These calculated values have been blurred a little, so none is exact

IGZO in P2/m, N–F complex (N_O–F_O), an ordered alloy / approximate hybrid DFT (HSE06) / binding energy of the complex (isolated defects minus complex) for neutral pair from neutral constituents 1.33 eV